Surrogate-model predictions

Q: What does ML-predicted HSE06 give for B at a site normally held by Be paired with Ca at a site normally held by Be at nearest-neighbour distance in wurtzite BeO (remark: shallow levels aren't counted)?
A: The CBM-referenced depth of ε(-3/-4) is 0.62 eV.

Q: What does estimated HSE06 give for a La_Ga substitution paired with a H_i interstitial in zinc-blende GaAs (remark: shallow levels aren't counted)?
A: The distance of the +1/-1 level below the conduction band is 0.41 eV.

Task: estimate the ML-estimated HSE result for a barium dopant on a hafnium site next to vanadium in an interstitial position in baddeleyite-type hafnium dioxide (remark: shallow levels aren't counted).
Answer: E_c − ε(0/−1) 1.95 eV

Task: estimate the estimated HSE06 result for the Zn_C-N_i pair in 4H-SiC (remark: shallow levels aren't counted).
Answer: energy of the -1/-2 transition below the conduction band bottom 0.28 eV

Task: estimate the ML-HSE06 result for substitutional Sb on the Ge site paired with Ag occupying one Ge site at nearest-neighbour distance in rutile GeO2 (remark: shallow levels aren't counted).
Answer: +1/0 thermodynamic level below the CBM 3.13 eV